Approximate values from a learned model for materials that may not exist (not simulated directly)

compound; symmetry; method; ρ × λ (best axis) [×10⁻¹⁶ Ω m²]
V2ZnAgPt2Au6; P-42m, tetragonal; ML-r²SCAN; 15.5